Output of a DFT surrogate for real and hypothetical materials (not simulated directly):

Calculations on H diffusion via vacancies in PbBr·H$_{2}$O (space group Cmcm, #63) (ion charge: 1, path: the easiest) with ML-HSE06 on a learned potential's paths yield an activation energy for migration of 0.44 eV.

With ML-HSE06 on a learned potential's paths, we obtain for O diffusion via vacancies in Ge1 O4 Zn2 (space group Imma, #74) (ion charge: -2, path: the easiest) an activation energy for migration of 1.02 eV.

With ML-HSE06 on a learned potential's paths, we obtain for migration of the Mg interstitial in chalcopyrite MgSnP$_{2}$ (ion charge: 2, path: the easiest) an activation energy for migration of 0.82 eV.

With ML-r2SCAN on a learned potential's paths, we obtain for Pd migration by the interstitial mechanism in BaPdAuIn (space group R3m) (path: the easiest) an activation energy for migration of 0.54 eV.

With ML-r2SCAN on a learned potential's paths, we obtain for B diffusion via vacancies in Au1 B1 Pd3 (space group Amm2, #38) (path: the easiest) an activation energy for migration of 1.31 eV.

Calculations on Nb diffusion via vacancies in C1 Nb2 (space group P$\bar{3}$m1, #164) (path: the easiest) with ML-r2SCAN on a learned potential's paths yield an activation energy for migration of 2.55 eV.

With ML-r2SCAN on a learned potential's paths, we obtain for O diffusion via vacancies in Fe1 O8 Pt2 Ta1 (space group Immm, #71) (ion charge: -2, path: the easiest) an activation energy for migration of 1.60 eV.

Calculations on migration of the S interstitial in S3 Sn2 (space group Pnma, #62) (path: the easiest) with ML-r2SCAN+rVV10 on a learned potential's paths yield an activation energy for migration of 0.50 eV.